Estimates, from a fitted model

For each compound: ML-estimated bulk modulus B [GPa]; ML-estimated volume per atom [Å^3]; ML-estimated heat conductivity [W/mK]
K3MnF5: 41.4 16.94 2.04
K4B5 (C2/m): 27.1 23.2 14.3
ZrSi2O6: 122 12.53 7.9
GdTm3S6 (P2_1/m): 79 22.5 1.50
SmS2: 85 21.0 2.06
YAsS: 94 20.4 3.45
P0.98Br0.02 (R-3m): 26.7 21.2 8.3
Y3NdO6: 145 15.23 4.86
Si3Ir2: 207 14.32 22.7
Pr2Mn2O7: 177 11.74 3.71
Nb0.2Ta0.8N0.927: 347 10.78 48.4
AlAu3: 145 16.21 31.8
CaCr2MoO6: 166 10.64 4.33
KGaSi2O6: 75 12.82 3.83
Na2VSiO5 (P4/nmm): 83 11.90 2.83
LuSbO4: 171 12.15 5.2